Estimates, from a fitted model

For each compound: ML-estimated band gap energy [eV]; ML-estimated melting point [K]; ML-estimated Debye temperature [kelvin]
Li0.8Na0.2TiS2 is 0.79 1533 434
Ga0.09In1.91Se3 is 1.8 1146 184
Zr2AgPS10 is 2.2 1110 246
BaCu1.7Ag0.3SnSe4 is 1.5 1095 209
Cd3Hg2S4Se0.85Te0.15 is 1.3 1282 179
CaTa3Pd3S6O7 is 1.3 1377 302
CaAs3C3 is 2.0 803 230
Sn0.581Ge0.249V0.155S2 is 1.9 968 224